A fitted model's guesses for known or invented materials (not first-principles results):

[ML-DFT (r2SCAN)] non-crystalline B₃₇N₄₂H₂₁ (mass density 2.021 g cm⁻³) (remark: a learned potential made the glass): static k value = 5.36
[ML-DFT (r2SCAN)] non-crystalline 51.9HfO₂–42.3ZrO₂–5.8Y₂O₃ (mol%) (remark: a learned potential made the glass): static k value = 21.2
[ML-DFT (r2SCAN)] amorphous Y98Se2 oxide (remark: a learned potential made the glass): static k value = 18.2
[ML-DFT (r2SCAN)] non-crystalline Sb₁₅Se₆₆S₁₉ (remark: a learned potential made the glass): static k value = 12.1
[ML-DFT (r2SCAN)] non-crystalline 61.7ZrO₂–14.3P₂O₅–24TiO₂ (mol%) (remark: a learned potential made the glass): static k value = 16.6
[ML-DFT (r2SCAN)] amorphous Ge36Si34Zn30 oxide (remark: a learned potential made the glass): static k value = 6.98
[ML-DFT (r2SCAN)] amorphous Al42La24Si19Y15 oxide (remark: a learned potential made the glass): static k value = 12.8
[ML-DFT (r2SCAN)] non-crystalline As₁₈Se₄₂Te₄₀ (remark: a learned potential made the glass): static k value = 21.2
[ML-DFT (r2SCAN)] non-crystalline Ge₃₇S₃₅Te₂₈ (remark: a learned potential made the glass): static k value = 14.4
[ML-DFT (r2SCAN)] non-crystalline Al₄₁Si₁₃Se₄₆ (remark: a learned potential made the glass): static k value = 9.8
[ML-DFT (r2SCAN)] non-crystalline 58.2SiO₂–26.6B₂O₃–15.2WO₃ (mol%) (remark: a learned potential made the glass): static k value = 4.32
[ML-DFT (r2SCAN)] non-crystalline 74P₂O₅–20Y₂O₃–6K₂O (mol%) (remark: a learned potential made the glass): static k value = 6.32
[ML-DFT (r2SCAN)] amorphous Ga45In44Zn6Sn5 oxide (remark: a learned potential made the glass): static k value = 14.0
[ML-DFT (r2SCAN)] amorphous N59Hf31Al10 oxide (remark: a learned potential made the glass): static k value = 9.5
[ML-DFT (r2SCAN)] amorphous Si72Ga28 oxide (remark: a learned potential made the glass): static k value = 5.03
[ML-DFT (r2SCAN)] non-crystalline 47.1Bi₂O₃–52.9ZnO (mol%) (remark: a learned potential made the glass): static k value = 21.8
[ML-DFT (r2SCAN)] non-crystalline 56.4TeO₂–26.6GeO₂–6.4Al₂O₃–10.6TiO₂ (mol%) (remark: a learned potential made the glass): static k value = 14.7
[ML-DFT (r2SCAN)] a-Ga₁₃Bi₈₇ (remark: a learned potential made the glass): static k value = 32.8
[ML-DFT (r2SCAN)] non-crystalline 67In₂O₃–26.1WO₃–7Nb₂O₅ (mol%) (remark: a learned potential made the glass): static k value = 17.7
[ML-DFT (r2SCAN)] amorphous Ta36B32Y24P8 oxide (remark: a learned potential made the glass): static k value = 12.1
[ML-DFT (r2SCAN)] amorphous Te72Ir18Ti10 oxide (remark: a learned potential made the glass): static k value = 22.4
[ML-DFT (r2SCAN)] non-crystalline 31.5Ta₂O₅–29.8La₂O₃–38.7HfO₂ (mol%) (remark: a learned potential made the glass): static k value = 20.8
[ML-DFT (r2SCAN)] non-crystalline 58Sc₂O₃–42Ta₂O₅ (mol%) (remark: a learned potential made the glass): static k value = 20.5
[ML-DFT (r2SCAN)] amorphous Si50La40K10 oxide (remark: a learned potential made the glass): static k value = 12.2
[ML-DFT (r2SCAN)] non-crystalline 81.7SnO₂–6.5Ga₂O₃–6.5In₂O₃–5.3Al₂O₃ (mol%) (remark: a learned potential made the glass): static k value = 14.1
[ML-DFT (r2SCAN)] amorphous Sn83Zr17 oxide (remark: a learned potential made the glass): static k value = 15.6
[ML-DFT (r2SCAN)] non-crystalline 69.5HfO₂–13.9ZrO₂–7Al₂O₃–9.6SiO₂ (mol%) (remark: a learned potential made the glass): static k value = 16.8
[ML-DFT (r2SCAN)] non-crystalline 74ZrO₂–22SiO₂–4TiO₂ (mol%) (remark: a learned potential made the glass): static k value = 17.9
[ML-DFT (r2SCAN)] non-crystalline 60.7Al₂O₃–12.5La₂O₃–21.4HfO₂–5.4Y₂O₃ (mol%) (remark: a learned potential made the glass): static k value = 12.8
[ML-DFT (r2SCAN)] non-crystalline 52.4La₂O₃–25.8TiO₂–8.9Ta₂O₅–12.9HfO₂ (mol%) (remark: a learned potential made the glass): static k value = 24.2
[ML-DFT (r2SCAN)] amorphous Zn48Hf26W16Si10 oxide (remark: a learned potential made the glass): static k value = 13.6
[ML-DFT (r2SCAN)] non-crystalline 59SiO₂–19.9Al₂O₃–8.3B₂O₃–12.8TiO₂ (mol%) (remark: a learned potential made the glass): static k value = 5.52